Estimated by a model fitted to DFT

formula & theory & remark & work of separation [J/m²] \\
\hline
ScGe2(021) (Cmcm)/TmMg(100) (Pm-3m) junction & ML-r2SCAN+rVV10 & - & 2.91 \\
interface between Ir(111) and IrO2(110) & ML-r2SCAN+rVV10 & this method has passed no lab check, and failed one on pairs that react & 2.35 \\
NbSi2(0001) (P6222)/K2PdCl4(100) (P4/mmm) junction & ML-r2SCAN+rVV10 & this method failed a lab check: work of separation & 0.82 \\
Cu(001) on AlN(11−20) (wurtzite structure) & ML-r2SCAN+rVV10 & this method failed its lab check & 1.86 \\
LaZn5(11-21) (P6/mmm)/Co(10-11) (P63/mmc) junction & ML-r2SCAN+rVV10 & - & 3.27 \\
TiAl(101) (P4/mmm)/ZnSnAs2(110) (I-42d) junction & ML-r2SCAN+rVV10 & this method failed a lab check: work of separation & 1.82 \\
Li(110) (Im-3m)/MgMoN2(10-12) (P63/mmc) junction & ML-r2SCAN+rVV10 & this method failed a lab check: work of separation & 2.24 \\
TaC(100) (Fm-3m)/RhTe(10-11) (P63/mmc) junction & ML-r2SCAN+rVV10 & - & 1.73 \\